# Surrogate-model predictions for materials that may not exist

compound  symmetry  case  theory  result
S8 Ta2 Zn3  #64  (100) surface plane  ML-r2SCAN+U  VBM depth below vacuum 6.23 eV
B1 Mn1 O6 Sr2  #166  -  ML-r2SCAN+U  estimated band-gap energy 0.00 eV
Ba1 Ni2 Si2  #12  -  ML-r²SCAN  formation energy per atom -0.57 eV/atom
Ca3 Co1 Mn1 O6  #4  -  ML-r²SCAN  high-frequency dielectric constant 4.82